# Predictions of a model fitted to DFT for materials that may not exist (not calculations)

According to ML-hybrid DFT (HSE06), Cr on Sm's site in Sm2O2Se (space group P-3m1) (remark: further charges may be stable; 4f levels left out) has an acceptor ionization energy (0/−1) of 1.22 eV.

At the ML-r2SCAN with HSE06 band edges level, Pm on Hg's site in HgTeO3 (space group P-1) (remark: further charges may be stable; 4f levels left out) shows a (+1/0) level relative to the valence band maximum of 2.71 eV.

According to ML-DFT (r2SCAN), Sr3Ni3Bi (space group P63/m) has a plasma frequency ω_p of 2.14 eV.

At the ML-r2SCAN+rVV10 with HSE06 band edges level, fcc Co(110) deposited on orthorhombic LaFeO₃(100) (remark: this method failed a lab check) shows an n-SBH of 1.28 eV.

According to ML-r2SCAN+rVV10, BaNa7Sb7Mo64P (space group P-1) has an estimated band gap of 0.00 eV.

At the ML-DFT (r2SCAN) level, Tm₂Mg₃Fe₂ (space group Cmmm) shows a plasma frequency ω_p of 3.71 eV.

At the ML-DFT (r2SCAN) level, a neutral oxygen vacancy (VO) in barium ferrate (BaFeO₄) (space group Pnma) (at the O-rich extreme) shows an E_form of 0.72 eV.

According to ML-DFT (r2SCAN), a (0001)-oriented InY₃N₂ surface (space group P6₃/mmc) has a specific surface energy of 1.44 J/m2.

At the ML-DFT (r2SCAN) level, amorphous Hf49Cu29Sn22 oxynitride with 50% N (remark: a learned potential made the glass) shows a static dielectric constant ε_0 of 22.0.

According to ML-DFT (r2SCAN), Y3IrRh2Se3 (space group P1) has a formation energy from the elements of -1.33 eV per atom.

According to ML-r2SCAN+rVV10 with HSE06 band edges, Fd-3m LiZn(100) on I41/amd TiO2(101) (remark: this method failed a lab check) has an n-SBH of 0.10 eV.

At the ML model of a dielectric-dependent hybrid with spin–orbit coupling level, a PbHfO₃/KTaO₃ heterostructure, strained to NaTaO₃ (001) (remark: this method failed a lab check) shows a valence band step from KTaO₃ to PbHfO₃ of 1.16 eV.